Neural-network predictions (not first-principles results).

Within ML-r2SCAN+rVV10, Bi2 K3 La1 S6 (space group C2/m) is found to have a conduction-band effective mass of 0.7 m₀. beryllium phosphinate (space group P4_12_12) was studied in ML-r2SCAN+rVV10, where its conduction-band effective mass equals 2.3 m₀. Within ML-r2SCAN+rVV10, C19H12ClN3O (space group P-1) is found to have a conduction-band effective mass of 7 m₀. Within ML-r2SCAN, Ac1 H2 N4 Tc1 (space group Pmn2_1) is found to have a conduction-band effective mass of 2.1 m₀. Bi3 Ir1 O6 (space group R-3) was studied in ML-r2SCAN, where its conduction-band effective mass equals 1.0 m₀. Within ML-r2SCAN+rVV10, C11H10ClFO2S (space group P-1) is found to have a conduction-band effective mass of 7 m₀. Within ML-r2SCAN+U, Mn4 O28 P7 Pt4 S1 (space group P-1) is found to have a conduction-band effective mass of 5 m₀. Ag4 H10 Li6 O25 (space group C2) was studied in ML-r2SCAN+U+rVV10, where its conduction-band effective mass equals 7 m₀.